ML-r²SCAN+rVV10 predicts that P63/mmc Ti2AlN(0001) on I4/mmm WSi2(110) (remark: this method failed a lab check) has an ideal work of separation (W_sep) of 5.21 J m-2.
ML-r²SCAN+rVV10 gives a P2_1/c La2Si2O7(011)/P3_121 GaPO4(0001) junction (remark: this method failed a lab check) an ideal work of separation (W_sep) of 2.20 J m-2.
ML-r²SCAN+rVV10 gives R-3m MoB2(01-12) on Fm-3m Co2FeAl(100) (remark: this method failed a lab check) an ideal work of separation (W_sep) of 5.13 J m-2.
ML-r²SCAN+rVV10 gives a Pmmn Ag3Sn(100)/Cm InGa3N4(010) [wurtzite (11-20)] junction (remark: this method failed a lab check) an ideal work of separation (W_sep) of 1.36 J m-2.
ML-r²SCAN+rVV10 predicts that a C2/m Al2O3(100)/Pnma SrY2O4(100) junction, fit 3 (remark: this method failed a lab check) has an ideal work of separation (W_sep) of 0.78 J m-2.
ML-r²SCAN+rVV10 predicts that a Pnma SrNbO3(010)/R-3c Al2O3(0001) junction (remark: this method failed a lab check) has an ideal work of separation (W_sep) of 2.43 J m-2.
ML-r²SCAN+rVV10 predicts that a Fm-3m NaBr(100)/I4_1/a SrMoO4(001) junction (remark: this method failed a lab check) has an ideal work of separation (W_sep) of 0.59 J m-2.
ML-r²SCAN+rVV10 gives a Fm-3m NbN(100)/Fm-3m Al(111) junction, fit 2 (remark: this method failed a lab check) an ideal work of separation (W_sep) of 1.69 J m-2.
ML-r²SCAN+rVV10 gives a Pm-3m SrHg(100)/P4/mbm Nb3B2(100) junction (remark: this method failed a lab check) an ideal work of separation (W_sep) of 2.49 J m-2.
ML-r²SCAN+rVV10 gives a P-3m1 CaMg2Sb2(10-11)/P-3m1 CaMg2Sb2(0001) junction (remark: this method failed a lab check) an ideal work of separation (W_sep) of 0.97 J m-2.
ML-r²SCAN+rVV10 gives a Cmcm TiSi2(001)/P31c Si3N4(10-10) junction (remark: this method failed a lab check) an ideal work of separation (W_sep) of 2.30 J m-2.
ML-r²SCAN+rVV10 predicts that a P-3m1 La2O3(0001)/I4/m Ti5Te4(100) junction, fit 4 (remark: this method failed a lab check) has an ideal work of separation (W_sep) of 0.66 J m-2.
ML-r²SCAN+rVV10 gives a Pm-3m SrMg(111)/Pm-3m YAg(111) junction (remark: this method failed a lab check) an ideal work of separation (W_sep) of 1.75 J m-2.
ML-r²SCAN+rVV10 predicts that a Fm-3m Pt(100)/P4/nmm PbBrF(001) junction (remark: this method failed a lab check) has an ideal work of separation (W_sep) of 0.92 J m-2.
ML-r²SCAN+rVV10 predicts that a P4_2/mnm CrO2(100)/Pnma GeSe(100) junction, fit 2 (remark: this method failed a lab check) has an ideal work of separation (W_sep) of 0.70 J m-2.
ML-r²SCAN+rVV10 predicts that Pnma SrCaSi(100) on I4/mmm TaNi2(110) (remark: this method failed a lab check) has an ideal work of separation (W_sep) of 1.93 J m-2.